Output of a DFT surrogate for known or invented materials:

With ML-r²SCAN, we obtain for Y3Mg2HfAu2Al (space group Amm2) an ε2^inter(0.75 eV) of 45.4.

With ML-r²SCAN, we obtain for Pd2Zn3In (space group P42/n) an ε2^inter(0.75 eV) of 47.4.

With ML-r²SCAN, we obtain for YSrB4 (space group I4/mmm) an ε2^inter(0.75 eV) of 22.2.

Calculations on Tb2CdGe2 (space group P-3m1) with ML-r²SCAN yield an ε2^inter(0.75 eV) of 21.2.

With ML-r²SCAN, we obtain for ZrNi4Zn8 (space group I4/mmm) an ε2^inter(0.75 eV) of 53.

Calculations on HfTa4Al (space group F-43m) with ML-r²SCAN yield an ε2^inter(0.75 eV) of 62.

With ML-r²SCAN, we obtain for MgNi3Ga2 (space group P63/mmc) an ε2^inter(0.75 eV) of 40.2.

With ML-r²SCAN, we obtain for CaDyZn17 (space group R3m) an ε2^inter(0.75 eV) of 76.

With ML-r²SCAN, we obtain for NdCu2Sb2 (space group I4/mmm) an ε2^inter(0.75 eV) of 30.4.

Calculations on ZrNiIr2 (space group P4/mmm) with ML-r²SCAN yield an ε2^inter(0.75 eV) of 42.1.

With ML-r²SCAN, we obtain for Nb2Al9Ni6Ag5Au2 (space group Aea2) an ε2^inter(0.75 eV) of 51.

Calculations on BaMg5Ag6 (space group Cmmm) with ML-r²SCAN yield an ε2^inter(0.75 eV) of 64.